In place of calculations or measurements, all entries below give a machine-learned model's estimate of what the named method would yield. Some random noise has been added.

Result for the first-neighbour pair formed by an interstitial Fe atom and the Ru interstitial in zinc-blende ZnTe, surrogate HSE06 level, binding energy (drop in energy from two distant neutral defects to one neutral pair): 1.61 eV.
The short answer is that the surrogate HSE06 pair binding strength (energy by which the neutral pair lies below its separate neutral constituents) for one Mg atom in place of a host Si atom adjacent to substitutional Bi on the N site in β-Si3N4 is 3.8 eV.
Surrogate r2SCAN predicts the segregation energy (final minus initial energy as the dopant leaves the semiconductor interior for the best interface site) for Sb substituting for Si at the boundary between Si(111) and a film of PtGe (remark: an idealized interface) to be -0.45 eV.
With surrogate HSE06, the pair stabilization energy (energy saved by combining two neutral defects into a neutral complex) for the Y-on-Si substitution and interstitial Nb in adjacent positions in the SiGe (F-43m) lattice is 2.1 eV.
The short answer is that the surrogate HSE06 complex binding energy (sum of the two neutral formation energies minus that of the neutral pair) for a defect pair in AlN (P63mc) with a single Ta atom replacing Al next to B occupying one Al site is 1.4 eV.
What does surrogate r2SCAN+rVV10 give for the relaxed work of separation of the Mo(110)/Ni2Si(100) (Co2Si structure) junction incorporating 7.7 atoms of S per square nanometre (remark: this method has passed no lab check, and failed one on pairs that react)? 1.5 J/m².
Method: surrogate r2SCAN; property: interfacial work of separation (both surfaces relaxed, impurity retained by the one that binds it more strongly); structure: Cr(110) on KCl(110) (rock salt structure) with 4.5 atoms/nm² of C where the two meet (remark: not checked against measurements); value: 0.09 J/m².
The defect-pair binding energy (all species neutral, positive for attraction) for a defect pair in orthorhombic Si2N2O with Al substituting for N next to interstitial Cu, according to surrogate HSE06, is about 3.61 eV.
What does surrogate r2SCAN give for the segregation energy of the Fe3Si/Si(111) heterointerface hosting an extra Pd atom between lattice sites (remark: an idealized interface)? -1.85 eV.
Surrogate HSE06 puts the defect-pair binding energy for the 1NN complex of the Fe_i defect with one H atom in place of a host N atom in wurtzite AlN (remark: all defects neutral) at about 3.5 eV.
Surrogate HSE06 predicts the pair stabilization energy (energy saved by combining two neutral defects into a neutral complex) for SiGe containing the Fe_Si substitutional defect and Y on the Si sublattice as nearest neighbours to be about 1.0 eV.
Note that the surrogate r2SCAN segregation energy (energy change on moving the dopant from inside the semiconductor to its most stable interface site) for interstitial Al at the boundary between Si(110) and a film of Sn (remark: an idealized interface) is -2.2 eV.
[surrogate HSE06] The pair binding strength (energy by which the neutral pair lies below its separate neutral constituents) for substitutional Al on the Hf site and Br substituting for O in adjacent positions in the HfO2 (P21/c) lattice is 6.0 eV.
Question: For a single Ni interstitial at the interface that SiGe(110) forms with Ca (remark: an idealized interface), what is the segregation energy (best interface site versus semiconductor bulk, negative values favour pile-up) in surrogate r2SCAN? Answer: -1.0 eV.
